Surrogate-model predictions

When I4/m Hf5Te4(110) on Ibam SiS2(010) is calculated with ML-estimated r2SCAN+rVV10 (remark: this method failed a lab check: work of separation), the work of separation is 0.37 J/m².

We ran ML-estimated r2SCAN+rVV10 on rhombohedral KPrO$_{2}$(0001)/rhombohedral Bi$_{2}$Te$_{3}$(0001) and found that its work of separation is 0.36 J/m².

We ran ML-estimated r2SCAN+rVV10 on fcc Pd(111)/cubic Na$_{2}$S(111) (remark: this method failed a lab check: work of separation) and found that its work of separation is 0.77 J/m².

When tetragonal CuMnAs(001)/tetragonal CuAl$_{2}$(101) is calculated with ML-estimated r2SCAN+rVV10, the work of separation is 2.95 J/m².

When cubic MgTe$_{2}$(100)/SiO$_{2}$(001) [P4$_{1}$2$_{1}$2] is calculated with ML-estimated r2SCAN+rVV10, the work of separation is 1.76 J/m².

We ran ML-estimated r2SCAN+rVV10 on Fm-3m TaN(100) on Pa-3 MgSe2(100) (remark: this method failed a lab check: work of separation) and found that its work of separation is 1.41 J/m².

We ran ML-estimated r2SCAN+rVV10 on Pm-3m PrMg(110) on P-31m Ta2N(10-10) and found that its work of separation is 2.78 J/m².

When tetragonal Ta$_{2}$Ni(110)/hexagonal YCu$_{5}$(0001) is calculated with ML-estimated r2SCAN+rVV10, the work of separation is 4.46 J/m².

When cubic MgAl$_{2}$O$_{4}$(100)/rhombohedral CuGaO$_{2}$(01$\bar{1}$2) is calculated with ML-estimated r2SCAN+rVV10, the work of separation is 1.85 J/m².

We ran ML-estimated r2SCAN+rVV10 on hexagonal Mg(0001)/zircon-type HfSiO$_{4}$(101) (remark: this method failed a lab check: work of separation) and found that its work of separation is 1.33 J/m².

When Fddd TiGe2(111) on Pnma InSbS3(001) is calculated with ML-estimated r2SCAN+rVV10 (remark: this method failed a lab check: work of separation), the work of separation is 0.53 J/m².

We ran ML-estimated r2SCAN+rVV10 on trigonal TiSe$_{2}$(0001)/cubic SrHg(111) and found that its work of separation is 1.38 J/m².

We ran ML-estimated r2SCAN+rVV10 on cubic LaB$_{6}$(111)/orthorhombic FeP$_{2}$(001) (remark: this method failed a lab check: work of separation) and found that its work of separation is 2.34 J/m².

When Pm-3m ThRh3(110) on Pm-3m RbAu(110) is calculated with ML-estimated r2SCAN+rVV10 (remark: this method failed a lab check: work of separation), the work of separation is 1.7 J/m².

When rhombohedral RbSmS$_{2}$(10$\bar{1}$1)/tetragonal ZnGeP$_{2}$(110) is calculated with ML-estimated r2SCAN+rVV10, the work of separation is 0.44 J/m².

When trigonal IrGe$_{4}$(0001)/monoclinic Nb$_{6}$C$_{5}$(11$\bar{1}$) is calculated with ML-estimated r2SCAN+rVV10, the work of separation is 3.45 J/m².